None of the values below was calculated or measured; each is a machine-learned estimate of what the named method would yield. Some random noise has been added.

The ML-predicted DFT-r2SCAN result for the minimum segregation energy (interface minus semiconductor interior, at the most favourable site) of the Sn_Ge substitutional defect at the interface of Lu3Si5 on Ge (110) (remark: an idealized interface) is about -0.81 eV.
The predicted interface segregation energy for a substitutional aluminum atom at the interface between a-Ga2O3 and Si (001) (remark: an idealized interface; a learned potential made the glass), using ML-predicted DFT-r2SCAN, is about -0.8 eV.
ML-predicted DFT-r2SCAN puts the best-site segregation energy for the a-Al0.6Nd0.4O1.5/Si (001) heterointerface hosting the aluminum-on-Si substitution (remark: an idealized interface; a learned potential made the glass) at -1.8 eV.
In ML-predicted DFT-r2SCAN, the minimum segregation energy (interface minus semiconductor interior, at the most favourable site) associated with magnesium on the Si sublattice located at the Si (111)/Ru boundary (remark: an idealized interface) is about -3.2 eV.
The predicted interfacial segregation energy for hydrogen at an interstitial site at the plane of contact between HfN (rock salt) and Si (001) (remark: an idealized interface), using ML-predicted DFT-r2SCAN, is -1.1 eV.
In ML-predicted DFT-r2SCAN, the interfacial segregation energy (energy at the preferred interface site, taking the semiconductor interior as zero) associated with Ni3Sn4 on Si (111) with substitutional bismuth at the interface (remark: an idealized interface) is -1.1 eV.
